{"formula": "1L-ZrS2 on a RuAl(110) electrode", "xc": "ML-r2SCAN+rVV10", "unrelaxed work of separation [J/m²]": 1.99}
{"formula": "I4/mmm TaNi2(001) on R-3m TlBiTe2(0001)", "xc": "ML-r2SCAN+rVV10 with HSE06 band edges", "remark": "this method failed a lab check", "electron barrier [eV]": -0.46}
{"formula": "NiHf3Si4", "sg": "Pm", "case": "(101) surface", "xc": "ML-RPBE", "adsorption energy of H by RPBE [eV]": -0.35}
{"formula": "6H-SiC(0001)/Ta2Co interface", "xc": "ML-r2SCAN", "interface energy [J/m²]": 1.73}
{"formula": "TiPt8 on In2AsP(110)", "xc": "ML-r2SCAN with HSE06 band edges", "remark": "this method failed a lab check", "electron barrier [eV]": -0.05}
{"formula": "CaSO4", "sg": "Cmcm, no. 63", "case": "Eu dopant on a Ca site (Eu_Ca)", "xc": "ML-r2SCAN with HSE06 band edges", "remark": "further charges may be stable", "transition level above valence band (0/-1) [eV]": 6.42}
{"formula": "Si(111)/TaNi2Ga interface", "xc": "ML-r2SCAN with HSE06 band edges", "remark": "this method failed a lab check", "electron barrier [eV]": 0.48}
{"formula": "PdS(110)/Ge(111) junction", "xc": "ML-r2SCAN+rVV10 with HSE06 band edges", "valence offset (film less substrate) [eV]": -0.91}
{"formula": "PrScS3", "sg": "Pnma", "xc": "ML-HSE06", "remark": "4f levels left out", "estimated band gap [eV]": 2.46}
{"formula": "amorphous Zr82Y12Al6 oxide", "xc": "ML-r2SCAN+rVV10", "remark": "a learned potential made the glass", "Young's modulus [GPa]": 138}
{"formula": "Zn3Ti5 (103) surface", "sg": "P4/mmm, no. 123", "xc": "ML-r2SCAN", "surface energy [J/m²]": 1.99}
{"formula": "Ba2CuB2O6", "sg": "C2/m, no. 12", "case": "at T = 300 K", "xc": "ML-r2SCAN+U", "isotopically pure lattice thermal conductivity [W/(m K)]": 3.09}
{"formula": "GaAu5Mg", "sg": "P4/mmm, no. 123", "xc": "ML-r2SCAN", "bulk modulus [GPa]": 119}
{"formula": "Sc3Se4", "sg": "Cmmm, no. 65", "xc": "ML-PBEsol", "resistivity at 300 K [μΩ cm]": 24.2}
{"formula": "Al5C3N", "sg": "P6_3/mmc, no. 194", "case": "Si dopant on an Al site (Si_Al), growth conditions giving the lowest defect formation energy", "xc": "ML-r2SCAN with HSE06 band edges", "remark": "further charges may be stable", "formation energy with Fermi level in mid gap [eV]": -0.33}
{"formula": "Ga15SiTe12As6P3", "sg": "C2/c, no. 15", "xc": "ML-r2SCAN", "shear modulus [GPa]": 27.0}
{"formula": "GaNbIr2", "sg": "P4/mmm, no. 123", "xc": "ML-r2SCAN", "bulk modulus [GPa]": 266}
{"formula": "Sr3Ba3Te4O14", "sg": "Pbcm, no. 57", "case": "neutral missing Te atom (v_Te), Te-rich regime", "xc": "ML-r2SCAN", "formation energy [eV]": 4.23}
{"formula": "1L-SnO on a ZrSiTe electrode", "xc": "ML-r2SCAN+rVV10 with HSE06 band edges", "remark": "this method failed a lab check", "electron barrier [eV]": 2.22}
{"formula": "Al2Pt3Mg2", "sg": "R-3m, no. 166", "case": "Pt_Mg–Mg_Pt double antisite, charge: 0", "xc": "ML-r2SCAN", "energy to exchange two nearby atoms [eV]": 2.30}
{"formula": "crystalline Be3NbMn4 in contact with a-Al2O3, with 2 interfacial O atoms per nm²", "xc": "ML-r2SCAN", "remark": "a learned potential made the glass; this method failed a lab check", "effective work function [eV]": 4.09}
{"formula": "C14H10BrNO2", "sg": "Cc", "xc": "ML-HSE06", "estimated band gap [eV]": 3.54}
{"formula": "KTl3Se2O6", "sg": "C2/m, no. 12", "case": "Ba dopant on an O site (Ba_O)", "xc": "an ML model of the study of a defect (r2SCAN, against HSE06's band edges, with one trapped carrier's self-interaction removed)", "remark": "further charges may be stable", "defect's formation energy in mid-gap, under the growth that favours it [eV]": 3.65}
{"formula": "CuAu(101) on HfO2(210) (polar orthorhombic hafnia structure)", "xc": "ML-r2SCAN+rVV10", "remark": "this method failed a lab check", "work of separation [J/m²]": 1.07}